ML-r2SCAN+rVV10 predicts that the orthorhombic PtO2(110)/orthorhombic InPO4(112) interface, coincidence cell 2 (remark: this method failed a lab check) has an ideal work of separation of 1.4 J m-2.
ML-r2SCAN+rVV10 predicts that P63/mcm Y5Ge3(0001) on Fm-3m NiSi2(111) (remark: this method failed a lab check) has an ideal work of separation of 2.6 J m-2.
ML-r2SCAN+rVV10 gives the orthorhombic Y3Ge4(001)/hexagonal WC(11-20) interface, coincidence cell 2 (remark: this method failed a lab check) an ideal work of separation of 3.2 J m-2.
ML-r2SCAN+rVV10 predicts that I41/a CaWO4(001) on Pm-3m YB6(111), fit 2 (remark: this method failed a lab check) has an ideal work of separation of 0.9 J m-2.
ML-r2SCAN+rVV10 predicts that the cubic ScPt3(110)/perovskite NdScO3(100) interface (remark: this method failed a lab check) has an ideal work of separation of 2.2 J m-2.
ML-r2SCAN+rVV10 predicts that the hexagonal Cr2AlC(10-10)/cubic ZrC(100) interface (remark: this method failed a lab check) has an ideal work of separation of 1.9 J m-2.
ML-r2SCAN+rVV10 predicts that the monoclinic SrBi2O4(100)/orthorhombic As2O5(110) interface, coincidence cell 4 (remark: this method failed a lab check) has an ideal work of separation of 0.8 J m-2.
ML-r2SCAN+rVV10 predicts that the cubic ScPdSb(110)/cubic SrS(100) interface (remark: this method failed a lab check) has an ideal work of separation of 0.8 J m-2.
ML-r2SCAN+rVV10 gives the rhombohedral Ga7Te10(01-12)/cubic MgAl2O4(110) interface, coincidence cell 2 (remark: this method failed a lab check) an ideal work of separation of 0.8 J m-2.
ML-r2SCAN+rVV10 gives P63mc ZnO(10-10) on R-3m CaGa2As2(10-14) (remark: this method failed a lab check) an ideal work of separation of 1.2 J m-2.
ML-r2SCAN+rVV10 gives the hexagonal SrAs(10-10)/hexagonal TiB2(10-11) interface (remark: this method failed a lab check) an ideal work of separation of 1.9 J m-2.
ML-r2SCAN+rVV10 predicts that the cubic K2SnCl6(100)/rhombohedral Al2O3(01-12) interface (remark: this method failed a lab check) has an ideal work of separation of 0.3 J m-2.
ML-r2SCAN+rVV10 predicts that the hexagonal Nb3Te4(10-10)/anti-Ruddlesden–Popper Ca4Bi2O(001) interface (remark: this method failed a lab check) has an ideal work of separation of 0.8 J m-2.
ML-r2SCAN+rVV10 gives the B1 NaI(110)/cubic TlBr(110) interface (remark: this method failed a lab check) an ideal work of separation of 0.4 J m-2.
ML-r2SCAN+rVV10 gives P4/mmm FeNi(101) on Pnma NiSi(111) (remark: this method failed a lab check) an ideal work of separation of 4.0 J m-2.
ML-r2SCAN+rVV10 predicts that P4/mmm MnPt(001) on F-43m BeTe(100), fit 2 (remark: this method failed a lab check) has an ideal work of separation of 2.0 J m-2.
ML-r2SCAN+rVV10 predicts that the tetragonal ZnGa2Te4(100)/orthorhombic Au2O3(110) interface (remark: this method failed a lab check) has an ideal work of separation of 2.0 J m-2.
ML-r2SCAN+rVV10 predicts that the orthorhombic ThS2(001)/orthorhombic Ag2BaSnSe4(010) interface (remark: this method failed a lab check) has an ideal work of separation of 0.6 J m-2.
ML-r2SCAN+rVV10 gives the orthorhombic MoP2(010)/zinc-blende BeTe(110) interface (remark: this method failed a lab check) an ideal work of separation of 0.5 J m-2.
ML-r2SCAN+rVV10 predicts that the CrB-type NiB(010)/tetragonal PaAs2(001) interface, coincidence cell 2 (remark: this method failed a lab check) has an ideal work of separation of 1.7 J m-2.
ML-r2SCAN+rVV10 gives the bcc Na(100)/orthorhombic BaCO3(101) interface (remark: this method failed a lab check) an ideal work of separation of 0.3 J m-2.
ML-r2SCAN+rVV10 predicts that the α-CdP2(100)/C49 ZrSi2(010) interface (remark: this method failed a lab check) has an ideal work of separation of 1.8 J m-2.
ML-r2SCAN+rVV10 predicts that the C-type Dy2O3(110)/cubic NdSe(100) interface (remark: this method failed a lab check) has an ideal work of separation of 1.1 J m-2.
ML-r2SCAN+rVV10 gives the cubic MgAl2O4(100)/trigonal Si3N4(10-10) interface (remark: this method failed a lab check) an ideal work of separation of 4.0 J m-2.
ML-r2SCAN+rVV10 gives the orthorhombic Ti6Ge5(010)/stannite Ag2ZnSnS4(110) interface, coincidence cell 2 (remark: this method failed a lab check) an ideal work of separation of 2.1 J m-2.
ML-r2SCAN+rVV10 gives F-43m CdS(100) on I-42d CuGaSe2(101), fit 2 (remark: this method failed a lab check) an ideal work of separation of 0.9 J m-2.
ML-r2SCAN+rVV10 gives the cubic GeTe(110)/tetragonal ZrO2(101) interface (remark: this method failed a lab check) an ideal work of separation of 0.5 J m-2.
ML-r2SCAN+rVV10 predicts that the hexagonal C(0001)/tetragonal Sr4As2O(001) interface (remark: this method failed a lab check) has an ideal work of separation of 0.4 J m-2.
ML-r2SCAN+rVV10 predicts that the cubic GaP(100)/cubic TiN(100) interface (remark: this method failed a lab check) has an ideal work of separation of 1.2 J m-2.
ML-r2SCAN+rVV10 gives Pa-3 PdSb2(100) on I-42m Cu2CdGeTe4(001) (remark: this method failed a lab check) an ideal work of separation of 0.6 J m-2.
ML-r2SCAN+rVV10 predicts that the cubic LaRu2(100)/tetragonal CuAlS2(101) interface (remark: this method failed a lab check) has an ideal work of separation of 2.2 J m-2.
ML-r2SCAN+rVV10 predicts that Fm-3m Co2FeGa(100) on Fm-3m Cu(111), fit 4 (remark: this method failed a lab check) has an ideal work of separation of 3.6 J m-2.